formula  space group  theory  result
SrSmAlCu$_3$  #12  ML-r2SCAN  ħω_p 3.3 eV
Cu$_2$NiAl  #99  ML-r2SCAN  ħω_p 6.9 eV
Gd6NiSn2  P-62m  ML-r2SCAN+rVV10  ħω_p 2.2 eV
TiCu$_3$  #59  ML-r2SCAN  ħω_p 3.7 eV
Sc$_5$Te  #123  ML-r2SCAN+rVV10  ħω_p 2.2 eV
Ca$_2$YAl$_9$  #166  ML-r2SCAN  ħω_p 4.1 eV
Sr$_3$Am$_2$MoO$_9$  #164  ML-r2SCAN+U  ħω_p 0.6 eV
Ti6NbMo2  P-3m1  ML-r2SCAN  ħω_p 3.4 eV
Sc$_4$SiTe  #15  ML-r2SCAN  ħω_p 1.7 eV
MgAl$_2$  #227  ML-r2SCAN  ħω_p 8.1 eV
Hf$_4$Ni$_3$Ru  #139  ML-r2SCAN  ħω_p 4.2 eV
Co$_3$P$_5$Ir$_2$S$_5$  #31  ML-r2SCAN  ħω_p 1.5 eV
BaSr$_8$Ca$_3$Pd$_6$Pt$_2$  #164  ML-r2SCAN  ħω_p 2.3 eV
UTi$_6$Sn$_6$  #191  ML-r2SCAN  ħω_p 2.3 eV
Sr$_5$Bi$_6$IrO$_{16}$  #194  ML-r2SCAN+rVV10, from the Fermi surface  mean plasma energy ħω_p 0.6 eV
Ti$_4$In$_2$ON  #164  ML-r2SCAN  ħω_p 3.0 eV
Ca$_4$La$_2$Te$_3$P$_3$  #11  ML-r2SCAN+rVV10  ħω_p 1.6 eV
Sr$_{12}$Ta$_{15}$Ti$_5$Bi$_2$  #189  ML-r2SCAN  ħω_p 1.8 eV
BaPdAu$_2$  #166  ML-r2SCAN  ħω_p 4.0 eV
ScAgZn  #189  ML-r2SCAN  ħω_p 4.0 eV
V$_2$Cu$_9$Ir  #123  ML-r2SCAN  ħω_p 3.0 eV
Bi$_4$Sb$_3$Te  #6  ML-r2SCAN+rVV10  ħω_p 5.1 eV
Mn$_2$Ba$_8$Sb  #12  ML-r2SCAN  ħω_p 1.1 eV
W$_3$PdGe$_3$  #12  ML-r2SCAN  ħω_p 2.5 eV
Co$_2$HfO$_6$  #162  ML-r2SCAN  ħω_p 1.6 eV
HfBiTePd$_4$  #166  ML-r2SCAN  ħω_p 3.7 eV
Y15In6Sn9Ir5  Pnma  ML-r2SCAN  ħω_p 1.5 eV
LiAg  #141  ML-r2SCAN, from the Fermi surface  mean plasma energy ħω_p 6.8 eV
Zr$_2$Ta$_8$As$_4$Pd$_{16}$Rh  #12  ML-r2SCAN  ħω_p 2.4 eV
Ho2B4Pd4CN  I4/mmm  ML-r2SCAN  ħω_p 4.5 eV
Sr$_3$Fe$_2$TiO$_9$  #164  ML-r2SCAN+U  ħω_p 1.8 eV
ZnIn  R-3m  ML-r2SCAN  ħω_p 9.6 eV